Surrogate-model predictions for real and hypothetical materials (not first-principles results).

At the ML-r²SCAN level, Hf and Mg on each other's sites in MgHfO3 (C2/c) (charge: 0) shows an energy to exchange two nearby atoms of 1.06 eV. At the ML-r²SCAN level, one silicon and one zinc atom with their lattice sites swapped in ZnSiN2 (Pna2_1) (charge: 0) shows an energy to exchange two nearby atoms of 2.98 eV. According to ML-r²SCAN, one calcium and one magnesium atom with their lattice sites swapped in CaMg3(TiO3)4 (R32) (charge: 0) has an energy to exchange two nearby atoms of 1.43 eV. According to ML-r²SCAN, Na and N on each other's sites in NaTaWN4 (C2221) (charge: 0) has an energy to exchange two nearby atoms of 3.96 eV.